Machine-learning estimates, not calculations

compound; functional; remark; work of separation [J m⁻²]
Al (111) on a Ca2Sn (100) substrate; ML-estimated r2SCAN+rVV10; this method failed a lab check: work of separation; 1.06